ML-r2SCAN gives Ag33Zr67 glass (remark: a learned potential made the glass) a formation energy of 0.1 eV/atom.